Surrogate-model predictions

We ran ML-estimated r²SCAN+rVV10 on Ca(001) on a ZrO2-terminated cubic perovskite-type BaZrO3(001) substrate (remark: this method failed a lab check: a work of adhesion's change between two substrates) and found that its work of separation is 1.01 J/m².
When CuPd(110) on a CuAl2-type Ni2B(101) substrate is calculated with ML-estimated r²SCAN+rVV10 (remark: this method has passed no lab check, and failed one on pairs that react), the work of separation is 3.84 J/m².
When BaH2(011) (Pnma) with a TiW(100) (Fd-3m) [bcc (100)] overlayer is calculated with ML-estimated r²SCAN+rVV10 (remark: this method failed a lab check: work of separation), the work of separation is 1.56 J/m².
When BeO(11-20) (P6_3mc) with a HfRu(110) (Pm-3m) overlayer is calculated with ML-estimated r²SCAN+rVV10 (remark: this method failed a lab check: work of separation), the work of separation is 1.03 J/m².
When KSnAs(10-10) (P6_3mc) with a NbAs(001) (I4_1md) overlayer is calculated with ML-estimated r²SCAN+rVV10 (remark: this method failed a lab check: work of separation), the work of separation is 2.03 J/m².
When BaSnO3(100) (Pm-3m) with a SrNb4O6(001) (P4/mmm) overlayer is calculated with ML-estimated r²SCAN+rVV10 (remark: this method failed a lab check: work of separation), the work of separation is 3.36 J/m².
When GaP(111)B (F-43m) with a Ti(10-10) (P6_3/mmc) overlayer is calculated with ML-estimated r²SCAN+rVV10 (remark: this method failed a lab check: work of separation), the work of separation is 3.62 J/m².
When GeSe(100) (Pnma) with a Ba3SnO(111) (Pm-3m) overlayer is calculated with ML-estimated r²SCAN+rVV10 (remark: this method failed a lab check: work of separation), the work of separation is 1.21 J/m².
We ran ML-estimated r²SCAN+rVV10 on Cmcm Pd3Te2(010) on Fm-3m CdF2(110) (remark: this method failed a lab check: work of separation) and found that its work of separation is 0.78 J/m².
We ran ML-estimated r²SCAN+rVV10 on P63/mmc Ru(10-11) on R-3 ZnSnF6(11-20) (remark: this method failed a lab check: work of separation) and found that its work of separation is 1.12 J/m².
We ran ML-estimated r²SCAN+rVV10 on Pm-3m NbIr3(110) on R-3m GaGeTe(0001) (remark: this method failed a lab check: work of separation) and found that its work of separation is 1.63 J/m².
We ran ML-estimated r²SCAN+rVV10 on Pnma NiGe(101) on I41/amd Sn(110) and found that its work of separation is 2.01 J/m².